Estimates from a network trained on simulations for possibly hypothetical materials:

ML-hybrid DFT (HSE06) run on Lu4Hf3O12 (P-1) finished: optical permittivity ε_opt = 3.91
ML-DFT (r2SCAN) run on C3H10NI (P2_1/m) finished: r2SCAN high-frequency relative permittivity = 2.73
ML-DFT (r2SCAN) run on chalcopyrite cadmium silicon phosphide finished: optical permittivity ε_opt = 9.6
ML-r2SCAN and PBEsol+U run on Ca6AlN5 (P63/mcm) finished: optical permittivity ε_opt = 5.33